Surrogate-model predictions

crystal  space group  case  functional  remark  result
wurtzite GaN  -  complex of niobium in place of one gallium atom and an extra, interstitial potassium atom  ML-HSE06  -  binding energy (positive if they attract) (between neutral defects) 0.29 eV
h-BN  -  nearest-neighbor pair of a Cd_B substitution and substitutional Ba on the B sublattice  surrogate HSE06  shallow levels aren't counted  ε(+2/+1) − E_V 0.34 eV
zinc-blende GaAs  -  one Fe atom in place of a host Ga atom next to the La_Ga substitutional defect  ML-HSE06  shallow levels aren't counted  position of the +1/0 level above the VBM 0 eV
wurtzite AlN  -  Ga on Al's site next to interstitial Co  estimated HSE06  -  binding energy (positive if they attract) (between neutral defects) 0.16 eV
zinc-blende GaP  -  Nb substituting for Ga directly beside one C atom in place of a host P atom  estimated HSE06  -  binding energy when E_F lies at the conduction band's bottom -0.08 eV
diamond cubic Si  -  Ag on the Si site next to In on the Si site  ML-estimated HSE06  -  Fermi-level-dependent binding energy at the conduction band's bottom 0.49 eV
wurtzite ZnO  P63mc  Cd on Zn's site next to Fe on Zn's site  ML-HSE06  -  binding energy (positive if they attract) (Cd_Zn(0) + Fe_Zn(0) → Cd_Zn–Fe_Zn(0)) 0.11 eV
HfZrO4  Pc  nearest-neighbour pair of the N_i defect and In at a site normally held by Zr, an ordered alloy  ML-estimated HSE06  shallow levels aren't counted  E_C − ε(+3/+2) 4.86 eV